monoclinic BaH$_{8}$O$_{8}$PtRa (space group #14) | ML-r2SCAN | effective mass of holes: 10.6 m_0